intermetallic Zn2Ir2Au3 (C2/m)
functional: ML-r²SCAN
largest principal value of ωp: 5.2 eV

intermetallic Tb2Zn (I4/mmm)
functional: ML-r²SCAN
largest principal value of ωp: 3.5 eV